Estimates for ideal, clean interfaces

crystal, theory, remark, result
Sr(001)/MoN(10−10) (δ-MoN type) stack, ML-r²SCAN+rVV10, "this method has passed no lab check, and failed one on pairs that react", interface separation energy 1.86 J/m^2
Zr(0001) on MgF2(100) (rutile structure), ML-r²SCAN+rVV10, this method failed a lab check: a work of adhesion's change between two substrates, interface separation energy 0.86 J/m^2
Os(0001)/BaO-terminated BaSnO3(001) (cubic perovskite type) stack, ML-r²SCAN+rVV10, this method failed a lab check: a work of adhesion's change between two substrates, interface separation energy 0.76 J/m^2
P42/mnm MnF2(100) on P-31m CdAs2O6(10-10), ML-r²SCAN+rVV10, -, work of separation per unit area 0.78 J/m^2
ScS(100) with an Ir2Si(001) overlayer, ML-r²SCAN+rVV10, -, work of separation per unit area 2.36 J/m^2
LaMg2(110) with a HgIn(10-14) overlayer, ML-r²SCAN+rVV10, -, work of separation per unit area 2.08 J/m^2
cubic ZrO2(111) with a MgAu(100) overlayer, ML-r²SCAN+rVV10, this method failed a lab check: work of separation, work of separation per unit area 1.44 J/m^2
LaMg3(110) with a Cu3Sn(100) overlayer, ML-r²SCAN+rVV10, -, work of separation per unit area 2.06 J/m^2
In(101) on MoB2(01−12) (rhombohedral MoB2 structure), ML-r²SCAN+rVV10, "this method has passed no lab check, and failed one on pairs that react", interface separation energy 2.3 J/m^2
In4Se3(100) with a NbIr(110) overlayer, ML-r²SCAN+rVV10, this method failed a lab check: work of separation, work of separation per unit area 2.55 J/m^2
LaMg2(110) with a TiB2(10-12) overlayer, ML-r²SCAN+rVV10, -, work of separation per unit area 3.19 J/m^2
Pbcn FeAl3Si2(110) on Cmcm V2B3(010), ML-r²SCAN+rVV10, -, work of separation per unit area 3.86 J/m^2
CuAl2(110) with a Ta(110) overlayer, ML-r²SCAN+rVV10, -, work of separation per unit area 4 J/m^2
BP(111)B with a GeSb2Te4(0001) overlayer, ML-r²SCAN+rVV10, -, work of separation per unit area 0.38 J/m^2
MgPd(110) with an YPt2(110) overlayer, ML-r²SCAN+rVV10, -, work of separation per unit area 2.5 J/m^2
SiC2N4(110) with a PtIn2(110) overlayer, ML-r²SCAN+rVV10, this method failed a lab check: work of separation, work of separation per unit area 0.56 J/m^2
CsS(010) with a Cu3Au(111) overlayer, ML-r²SCAN+rVV10, this method failed a lab check: work of separation, work of separation per unit area 0.8 J/m^2
HfW2(111) with a Sm(0001) overlayer, ML-r²SCAN+rVV10, -, work of separation per unit area 3.75 J/m^2
I4/m Ga2Te5(100) on P63/mmc InSe(0001), ML-r²SCAN+rVV10, -, work of separation per unit area 0.19 J/m^2
Fd-3m LiGa(111) on P63/mcm Zr5Al3C(0001), ML-r²SCAN+rVV10, -, work of separation per unit area 1.74 J/m^2
CaIr2P2(10-10) with an AgCd2GaS4(100) overlayer, ML-r²SCAN+rVV10, -, work of separation per unit area 1.34 J/m^2
Bi2SiO5(100) with a CoGa(110) overlayer, ML-r²SCAN+rVV10, this method failed a lab check: work of separation, work of separation per unit area 1.23 J/m^2
CrB(021) with a TaN(11-20) [P-6m2] overlayer, ML-r²SCAN+rVV10, -, work of separation per unit area 5.65 J/m^2
ZnSnP2(110) with a Zr5Te4(100) overlayer, ML-r²SCAN+rVV10, this method failed a lab check: work of separation, work of separation per unit area 1.16 J/m^2